# Approximate values from a learned model (not simulated directly)

Within ML-r²SCAN, a neutral P vacancy in Mo5P3 in I4/mcm (P-rich) is found to have a total magnetic moment change ΔM of 0.00 μB.